Machine-learning estimates, not calculations

formula; symmetry; case; theory; result
wurtzite ZnO; P63mc; La on Zn's site next to P on O's site; ML-predicted HSE06; association energy for La_Zn(+1) + P_O(+3) → La_Zn–P_O(+4) -0.65 eV
diamond-cubic Ge; Fd-3m; substitutional Be on the Ge sublattice next to Zn at a Ge site; ML-estimated HSE06; binding energy (positive if they attract) (between neutral defects) -0.29 eV
4H-SiC; P63mc; complex of the Zn_C substitutional defect and Sc substituting for Si at nearest-neighbour separation; surrogate HSE06; pair binding energy at total charge -1 0.75 eV
monoclinic HfO2; P21/c; interstitial N in the first coordination shell of Na at an interstitial site; ML-predicted HSE06; binding energy of the neutral pair 3.52 eV
α-quartz SiO2; -; first-neighbour pair formed by one Na atom in an interstitial position and the Na_i defect; surrogate HSE06; binding energy, neutral complex from neutral partners 3.46 eV
alpha-Al2O3; R-3c; interstitial K atom paired with the Fe_Al substitutional defect at nearest-neighbour distance; ML-HSE06; energy lowering upon pairing, Fe_Al(+2) + K_i(+1) → Fe_Al–K_i(+3) -0.68 eV
HfZrO4; Pc; F_O substitution paired with Re on the Zr site, an ordered alloy; surrogate HSE06; Fermi-level-dependent binding energy at mid-gap -0.2 eV
zinc-blende GaAs; F-43m; Ag_Ga-Y_Ga complex; surrogate HSE06; binding energy (positive if they attract) (Fermi level at mid-gap) 0.02 eV
cubic BN; -; C_B-Si_B pair; ML-HSE06; defect-pair binding energy for C_B(-1) + Si_B(-1) → C_B–Si_B(-2) 1.31 eV
wurtzite GaN; P63mc; hafnium in place of one gallium atom paired with substitutional titanium on the gallium sublattice; estimated HSE06; binding energy for all-neutral constituents 0.18 eV
hafnon, HfSiO4; -; Al on Hf's site next to Fe on Hf's site; ML-HSE06; binding energy evaluated at the conduction band's bottom -0.49 eV
bulk 2H-MoS2; -; Na substituting for Mo and substitutional Fe on the Mo site on neighbouring sites; ML-HSE06; stabilization energy of the pair in Fe_Mo(0) + Na_Mo(-1) → Fe_Mo–Na_Mo(-1) 0.27 eV
rutile SnO2; -; Fe on Sn's site next to W on Sn's site; ML-estimated HSE06; binding energy of the complex formed via Fe_Sn(0) + W_Sn(+1) → Fe_Sn–W_Sn(+1) 0.24 eV
monoclinic ZrO2; -; Mo_Zr-W_Zr complex; surrogate HSE06; charge-neutral pair binding energy 0.13 eV
wurtzite AlN; -; one Ta atom in place of a host Al atom next to Hf at a site normally held by Al; ML-estimated HSE06; E_B (neutral) 1.28 eV
silicon; -; nearest-neighbor pair of interstitial manganese and interstitial lithium; ML-estimated HSE06; binding energy (positive if they attract) (Fermi level at the valence band's top) -0.45 eV
cubic In2O3; -; one Cl atom in an interstitial position next to Ge occupying one In site; surrogate HSE06; binding energy with the Fermi level at the conduction band's bottom -0.14 eV
hexagonal La2O3; -; Hf atom occupying a La site paired with a K interstitial; ML-predicted HSE06; binding energy (positive if they attract) (Fermi level at the conduction band's bottom) 0.24 eV
β-Ga2O3; -; complex of sodium at a gallium site and the oxygen vacancy; estimated HSE06; Fermi-level-dependent binding energy at the conduction band's bottom 0.73 eV